ML-r2SCAN predicts that PtAu₃Ba₂Sb₄ [#115] has a CIE L* of 75.0.
ML-r2SCAN predicts that AuGe [#194] has a CIE L* of 89.9.
ML-r2SCAN gives Al₇Cu₂Zn₃ [#166] a CIE L* of 92.0.
ML-r²SCAN+rVV10 gives La₈P₃Te₃S [#166] a CIE L* of 51.8.
ML-r2SCAN gives Mg₂NbZrGe₄ [#99] a CIE L* of 79.6.
ML-r2SCAN gives LaPtMg2 [P4/mmm] a CIE L* of 81.8.
ML-r2SCAN gives Ni₆Y₈B₇N₃ [#1] a CIE L* of 73.6.
ML-r²SCAN+rVV10 predicts that Bi₃Sn₂Ag₄ [#12] has a CIE L* of 88.4.